| formula | symmetry | system | functional | remark | result |
|---|---|---|---|---|---|
| SnO | Cmcm | neutral V_O, oxygen-rich environment | ML-r²SCAN+rVV10 | - | defect formation energy (no ionic relaxation) 4.37 eV |
| LaCuPF | Pmm2 | - | ML-DFT-r2SCAN | - | first (lowest) plasmon energy 11.7 eV |
| CoLiCa2F8 | Cmmm | - | ML-r²SCAN+U | - | bulk modulus 72 GPa |
| Fe2MnMg3O8 | P-1 | - | ML-r²SCAN+U | - | relative change in magnetic moment per unit volumetric strain, (dM/M)/(dV/V) 0.17 |
| Ta5Si3O | Ama2 | - | ML-DFT-r2SCAN | - | stiffness matrix element C44 118.0 GPa |
| PbBSbO5 | P31 | - | ML-r²SCAN shifted to the HSE06 gap + spin-orbit coupling | - | maximum theoretical PV efficiency for a 0.5-micrometer-thick absorber (direct absorption only) 0.0 % |
| Ir5V3Mg2O | P3 | - | ML-DFT-r2SCAN | - | relative change in magnetic moment per unit volumetric strain, (dM/M)/(dV/V) 3.88 |
| Ni2TiZn | P4/mmm | - | ML-DFT-r2SCAN | - | lightness in the CIE L*a*b* color space 75.0 |
| Rh3Sc3Ho2O12 | C2/m | - | ML-r²SCAN shifted to the HSE06 gap | - | RI at 589 nm (along c) 2.33 |
| SnCu8Zn4Hf3Te16 | I-42m | Al_Zn, growth conditions giving the lowest defect formation energy | ML-r²SCAN with HSE06 band edges | further charges may be stable | charge-state +1 formation energy (E_F at the VB maximum) -0.08 eV |
| LaMg2In2 | P4/nmm | - | ML-DFT-r2SCAN | - | bare intraband plasma frequency ħω_p 3.62 eV |
| CdTiO3 | R3m | - | ML-DD-r²SCANH with spin-orbit coupling | - | smallest vertical gap relative to the band gap E_g, both from DD-r2SCANH 0.112 eV |
| RhMn | P-6m2 | - | ML-DFT-r2SCAN | - | volume-normalised absorption cross-section of a small spherical particle in water over 400–700 nm 10.3 μm²/μm³ |
| NiCuGa2Er6S14 | P-1 | - | ML-r²SCAN+rVV10 | - | V/N 20.5 Å3/atom |
| Pd5Co4La | P4/mmm | - | ML-DFT-r2SCAN | - | longitudinal wave speed c_L 4.62 km/s |
| Pr3RuO7 | Amm2 | - | ML-DFT-r2SCAN | - | energy offset ΔE to the next same-spin valence band 0.003 eV |
| Cu3Hf10LuN8 | P4/mmm | - | ML-DFT-r2SCAN | - | stiffness matrix element C13 123 GPa |
| VGa3CuNi2Rh2 | P1 | - | ML-DFT-r2SCAN | - | interband imaginary permittivity ε″ at 0.5 eV 59 |
| Ho2NiMnO6 | P21/c | - | ML-r²SCAN+U | - | ΔE to next CB (same spin) 0.01 eV |
| CuAsWS4 | Imma | - | ML-DFT-r2SCAN | - | bulk modulus 92 GPa |
| AlOI | P4/nmm | - | ML-DFT-HSE06 | - | reflectivity below the band gap 0.113 |
| Ti2MgO5 | Pbam | - | ML-DFT-r2SCAN | - | ionic dielectric constant 25.8 |
| CoSmP2 | Amm2 | - | ML-DFT-r2SCAN | - | first (lowest) plasmon energy 18.1 eV |
| Ru19Tb5P12 | P-62m | - | ML-DFT-r2SCAN | - | electronic DOS at the Fermi energy 0.439 per eV per atom |